compound	space group	method	result
Al4CuIr5	P4/mmm, #123	ML-r2SCAN	spectral reflectance R(λ) at 450 nm 45.5 %
Ac6SiSe5	C2/m, #12	ML-r2SCAN	ratio of absorption cross-section to particle volume for a small sphere suspended in water at wavelengths of 700 to 1350 nm 27.8 μm²/μm³